formula & method & remark & separation work [J/m2] \\
\hline
bilayer MgBr2 & ML-r²SCAN+rVV10 & this method failed a lab check & 0.175 \\
TiTaTe4 homobilayer & ML-r²SCAN+rVV10 & this method failed a lab check & 0.362 \\